Surrogate-model predictions

When hexagonal Ru (10-10)/cubic SiC2N4 (110) is calculated with ML-predicted r²SCAN+rVV10 (remark: this method failed a lab check: work of separation), the W_sep is 0.89 J m-2.
We ran ML-predicted r²SCAN+rVV10 on cubic NiMnSb (111)/tetragonal BAsO4 (100) (remark: this method failed a lab check: work of separation) and found that its W_sep is 1.81 J m-2.
We ran ML-predicted r²SCAN+rVV10 on P41212 Ti5Si4(001) on P-6m2 WN(0001) and found that its W_sep is 4.87 J m-2.
When I41/amd YSi2(101) on Pnma Ba3GeO(010) is calculated with ML-predicted r²SCAN+rVV10 (remark: this method failed a lab check: work of separation), the W_sep is 1.49 J m-2.
We ran ML-predicted r²SCAN+rVV10 on P41212 Ti5Si4(100) on Pm-3n Mo3Si(111) and found that its W_sep is 4.81 J m-2.
When cubic LaPt2 (110)/rhombohedral LaAlO3 (11-20) is calculated with ML-predicted r²SCAN+rVV10 (remark: this method failed a lab check: work of separation), the W_sep is 1.98 J m-2.
When P63/mmc Ta2AlC(0001) on Pmmn Ag3Sn(100) is calculated with ML-predicted r²SCAN+rVV10, the W_sep is 3.66 J m-2.
When orthorhombic ScAlN2 (110) [wurtzite (10-10)]/rhombohedral AlF3 (10-14) is calculated with ML-predicted r²SCAN+rVV10, the W_sep is 2.43 J m-2.